Estimates for ideal, clean interfaces

[estimated r2SCAN+rVV10] Fm-3m Ca(111) on Fm-3m Ag(100): work of separation = 1.75 J/m²
[estimated r2SCAN+rVV10] Nb3B4(001) deposited on Nb3Te(110): work of separation = 4.95 J/m²